Neural-network predictions for materials that may not exist (not calculations)

ML-r2SCAN meta-GGA gives Hf1 In2 Ir2 Rh1 Y3 in No. 38 a Debye temperature of 230 K.
ML-r2SCAN meta-GGA predicts that intermetallic Ca10La3Mg15Sc2 in No. 160 has a Debye temperature of 294 K.
ML-r2SCAN+U gives Co2 H3 I1 O3 in No. 12 a Debye temperature of 313 K.
ML-r2SCAN meta-GGA predicts that Li3BiSc2S6 (lithium bismuth scandium sulfide) in No. 2 has a Debye temperature of 372 K.
ML-r2SCAN meta-GGA predicts that InPd4Se8 (indium palladium selenide) in No. 216 has a Debye temperature of 177 K.
ML-r2SCAN meta-GGA gives ZrPt2Zn in Fm-3m a Debye temperature of 164 K.
ML-r2SCAN meta-GGA gives Sr13Ni2 in P-1 a Debye temperature of 148 K.
ML-r2SCAN+U predicts that CaFeMo2O8 (calcium iron molybdenum oxide) in No. 82 has a Debye temperature of 388 K.
ML-r2SCAN meta-GGA predicts that ScPdRuSi2 (scandium palladium ruthenium silicide) in No. 119 has a Debye temperature of 469 K.
ML-r2SCAN meta-GGA predicts that intermetallic HfV4Mn5 in No. 123 has a Debye temperature of 410 K.
ML-r2SCAN meta-GGA predicts that Cl2 O1 Pd2 in No. 92 has a Debye temperature of 203 K.
ML-r2SCAN meta-GGA gives La4Mg3Co2 in P2/m a Debye temperature of 202 K.